Surrogate-model predictions

{"formula": "cubic Xe(111) with a wurtz-stannite Cu2CdSiS4(010) overlayer", "xc": "ML-estimated r2SCAN+rVV10", "separation work [J m-2]": 0.2}
{"formula": "rhombohedral Ba2NF(01-12) with a trigonal CaZn2P2(0001) overlayer", "xc": "ML-estimated r2SCAN+rVV10", "separation work [J m-2]": 0.57}
{"formula": "I4/mmm Ba2ZrO4(110) on P63mc InN(10-10)", "xc": "ML-estimated r2SCAN+rVV10", "separation work [J m-2]": 1.16}
{"formula": "tetragonal CdGeAs2(100) with a cubic CaS(100) overlayer", "xc": "ML-estimated r2SCAN+rVV10", "separation work [J m-2]": 0.67}
{"formula": "fcc Al(100) with an orthorhombic FeB(110) overlayer", "xc": "ML-estimated r2SCAN+rVV10", "separation work [J m-2]": 2.7}
{"formula": "orthorhombic AlGaN2(110) [wurtzite (10-10)] with a xenotime TbPO4(110) overlayer", "xc": "ML-estimated r2SCAN+rVV10", "separation work [J m-2]": 1.26}
{"formula": "trigonal TiS2(0001) with a hexagonal Ni3N(0001) overlayer", "xc": "ML-estimated r2SCAN+rVV10", "remark": "this method failed a lab check: work of separation", "separation work [J m-2]": 2.08}
{"formula": "VSi-terminated V3Si(001)/Sr(001) interface", "xc": "ML-estimated r2SCAN+rVV10", "remark": "this method has passed no lab check, and failed one on pairs that react", "ideal work of separation (W_sep) [J m-2]": 1.95}
{"formula": "Pm-3m CuAu3(100) on P63/mmc Hf(10-11)", "xc": "ML-estimated r2SCAN+rVV10", "separation work [J m-2]": 4.28}
{"formula": "Pm-3m NdCd(110) on Fm-3m MgO(100)", "xc": "ML-estimated r2SCAN+rVV10", "remark": "this method failed a lab check: work of separation", "separation work [J m-2]": 0.73}
{"formula": "cubic Cu3Au(111) with a cubic AuZn(111) overlayer", "xc": "ML-estimated r2SCAN+rVV10", "separation work [J m-2]": 2.53}
{"formula": "P-31c Ti6O(0001) on Cmc21 Ge2ON2(100)", "xc": "ML-estimated r2SCAN+rVV10", "remark": "this method failed a lab check: work of separation", "separation work [J m-2]": 4.65}
{"formula": "CeO2(110)/RuAl(110) interface", "xc": "ML-estimated r2SCAN+rVV10", "remark": "this method failed a lab check: a work of adhesion's change between two substrates", "ideal work of separation (W_sep) [J m-2]": 2}
{"formula": "R-3m HgIn(01-12) on I4/mcm V5Si3(100)", "xc": "ML-estimated r2SCAN+rVV10", "separation work [J m-2]": 2.57}
{"formula": "orthorhombic YSi(010) with a trigonal Sc2C(0001) overlayer", "xc": "ML-estimated r2SCAN+rVV10", "separation work [J m-2]": 1.62}
{"formula": "ε-GaSe(0001) with a monoclinic Cu2SnS3(010) overlayer", "xc": "ML-estimated r2SCAN+rVV10", "separation work [J m-2]": 0.24}
{"formula": "A15 Cr3Si(100) with a CsCl-type NdZn(111) overlayer", "xc": "ML-estimated r2SCAN+rVV10", "separation work [J m-2]": 3.16}
{"formula": "Ir(001) on K-ended KMgF3(001) (cubic perovskite structure)", "xc": "ML-estimated r2SCAN+rVV10", "remark": "this method failed a lab check: a work of adhesion's change between two substrates", "ideal work of separation (W_sep) [J m-2]": 0.42}
{"formula": "Pbca ZnSb(010) on I4/mmm Sr2TiO4(001)", "xc": "ML-estimated r2SCAN+rVV10", "separation work [J m-2]": 0.44}
{"formula": "orthorhombic PbCl2(001) with a hexagonal WC(10-11) overlayer", "xc": "ML-estimated r2SCAN+rVV10", "remark": "this method failed a lab check: work of separation", "separation work [J m-2]": 1.13}
{"formula": "Ta2C(01−11)/Pb(001) interface", "xc": "ML-estimated r2SCAN+rVV10", "remark": "this method has passed no lab check, and failed one on pairs that react", "ideal work of separation (W_sep) [J m-2]": 1.69}
{"formula": "cubic Rb2TeCl6(110) with a TaN(10-10) [P-6m2] overlayer", "xc": "ML-estimated r2SCAN+rVV10", "remark": "this method failed a lab check: work of separation", "separation work [J m-2]": 0.22}
{"formula": "Al3Sc(111) on ZrO2(110) (polar orthorhombic hafnia structure)", "xc": "ML-estimated r2SCAN+rVV10", "remark": "this method failed a lab check: a work of adhesion's change between two substrates", "ideal work of separation (W_sep) [J m-2]": 1.54}
{"formula": "hexagonal Sr(0001) with a hexagonal AuSn(10-10) overlayer", "xc": "ML-estimated r2SCAN+rVV10", "separation work [J m-2]": 1.85}